Ga$_{2}$Ru$_{2}$CaC (No. 38)
functional: ML-DFT-r2SCAN
bulk modulus B$_{0}$: 141 GPa